# Output of a DFT surrogate for possibly hypothetical materials (not simulated directly)

BaBiCu₂O₂Se₂ (P4mm, #99) by ML-r²SCAN (remark: without LO-TO splitting) -> highest phonon wavenumber at q = 0 (without LO–TO splitting) 447 1/cm
LaH₂ deposited on InAlAs₂(110) by ML-r2SCAN with HSE06 band edges (remark: this method failed a lab check) -> n-SBH 0.22 eV
PdPt₂Bi₄(12̄0) slab (P1̄, #2) by an ML model of the study of adsorption in HSE06 (starting from r2SCAN's structures) -> CO adsorption energy (HSE06) -0.96 eV
a-SiO₂/a-HfO₂ interface with P–Mg oxide interlayer (cation ratio 75:25) by ML-r²SCAN (remark: a learned potential made the glass; this method failed a lab check; the HfO2 is largely crystalline) -> gate threshold voltage shift -0.414 V
Ti₅Si₃(101̄0) deposited on Sb₂Te₃(0001) by ML-r2SCAN+rVV10 (remark: this method failed a lab check) -> work of separation (WoS) 2.36 J/m²
glassy B₇₆La₂₄ by ML-r²SCAN (remark: a learned potential made the glass) -> formation energy E_f -0.39 eV atom⁻¹
GaSb₀.₆₈₇₅As₀.₃₁₂₅/In₀.₄₃₇₅Al₀.₅₆₂₅As₀.₆₈₇₅Sb₀.₃₁₂₅ heterostructure, pseudomorphic on GaSb(110) by ML-HSE06 with spin–orbit coupling (remark: this method failed a lab check) -> valence band offset (GaAs₀.₃₁₂₅Sb₀.₆₈₇₅ relative to In₀.₄₃₇₅Al₀.₅₆₂₅As₀.₆₈₇₅Sb₀.₃₁₂₅) 0.47 eV
(CH₄)₂Mg₃(SO₄)₃(OH)₂·2H₂O (Cmc2₁, #36) by ML-r2SCAN+rVV10 -> effective mass (holes) 16.4 m0
Ta₃B₄ deposited on GaN(0001) by ML-r²SCAN -> interfacial energy 1.20 J/m²
LiCl (lithium chloride) (Fm3̄m, #225), (331) surface plane, from the bulk band edges by ML-r²SCAN -> E_vac − E_VBM 7.63 eV
Nb₅GaSn₃ (P6₃/mcm, #193) by ML-r²SCAN -> G 91 GPa
Na₂UN₂ (P3̄m1, #164), V_N⁰ center, in the nitrogen-rich limit by ML-r2SCAN+D4 -> ΔE_f 3.46 eV